{"formula": "β-Al1.25In0.25Ga0.5O3/β-(AlxGa1−x)2O3 (x = 0.75) heterojunction, pseudomorphic on β-Al0.25Ga1.75O3(010)", "xc": "an ML model of a dielectric-dependent hybrid+SOC", "remark": "this method failed a lab check", "valence band offset ΔEv (positive if lower in the second layer) [eV]": -0.01}
{"formula": "PbZrxSn1−xO3 (x = 0.5)/BaxPb1−xSnO3 (x = 0.5) heterojunction, pseudomorphic on PbSnO3(001)", "xc": "an ML model of a dielectric-dependent hybrid+SOC", "remark": "this method failed a lab check", "valence band offset ΔEv (positive if lower in the second layer) [eV]": 0.73}
{"formula": "LaGaxSc1−xO3 (x = 0.25)/LaxBi1−xLuO3 (x = 0.5) heterojunction, pseudomorphic on Ba0.5Pb0.5Zr0.5Sn0.5O3(001)", "xc": "an ML model of a dielectric-dependent hybrid+SOC", "remark": "this method failed a lab check", "valence band offset ΔEv (positive if lower in the second layer) [eV]": -0.80}
{"formula": "PbZr0.25Ti0.75O3/Sr0.5Ca0.5TiO3 on NdGaO3(001)", "xc": "an ML model of a dielectric-dependent hybrid+SOC", "remark": "this method failed a lab check", "valence band offset ΔEv (positive if lower in the second layer) [eV]": 1.09}
{"formula": "KNbO3/SrHfO3 heterojunction, pseudomorphic on SrZrO3(001)", "xc": "an ML model of a dielectric-dependent hybrid+SOC", "remark": "this method failed a lab check", "valence band offset ΔEv (positive if lower in the second layer) [eV]": 0.76}
{"formula": "SrHfO3/BaTiO3 heterojunction, pseudomorphic on K0.5Ag0.5TaO3(001)", "xc": "an ML model of a dielectric-dependent hybrid+SOC", "remark": "this method failed a lab check", "valence band offset ΔEv (positive if lower in the second layer) [eV]": -0.80}
{"formula": "LaGaO3/SrSnO3 heterojunction, pseudomorphic on SrTiO3(001)", "xc": "an ML model of a dielectric-dependent hybrid+SOC", "remark": "this method failed a lab check", "valence band offset ΔEv (positive if lower in the second layer) [eV]": 0.66}
{"formula": "PbZrxHf1−xO3 (x = 0.25)/LaGaxSc1−xO3 (x = 0.25) heterojunction, pseudomorphic on SrTiO3(001)", "xc": "an ML model of a dielectric-dependent hybrid+SOC", "remark": "this method failed a lab check", "valence band offset ΔEv (positive if lower in the second layer) [eV]": 0.84}
{"formula": "LaAlxSc1−xO3 (x = 0.25)/SrZrxHf1−xO3 (x = 0.5) heterojunction, pseudomorphic on K0.5Ag0.5NbO3(001)", "xc": "an ML model of a dielectric-dependent hybrid+SOC", "remark": "this method failed a lab check", "valence band offset ΔEv (positive if lower in the second layer) [eV]": 0.56}
{"formula": "β-Al0.75In0.5Ga0.75O3/β-AlxIn1−xGaO3 (x = 0.75) heterojunction, pseudomorphic on β-Ga2O3(010)", "xc": "an ML model of a dielectric-dependent hybrid+SOC", "remark": "this method failed a lab check", "valence band offset ΔEv (positive if lower in the second layer) [eV]": 0.03}
{"formula": "β-Al1.25In0.25Ga0.5O3/β-Al1.25In0.5Ga0.25O3 heterojunction, pseudomorphic on β-Al0.75Ga1.25O3(010)", "xc": "an ML model of a dielectric-dependent hybrid+SOC", "remark": "this method failed a lab check", "valence band offset ΔEv (positive if lower in the second layer) [eV]": -0.02}
{"formula": "β-AlGaO3/β-Al0.25In0.5Ga1.25O3 heterojunction, pseudomorphic on β-Al1.25Ga0.75O3(010)", "xc": "an ML model of a dielectric-dependent hybrid+SOC", "remark": "this method failed a lab check", "valence band offset ΔEv (positive if lower in the second layer) [eV]": -0.25}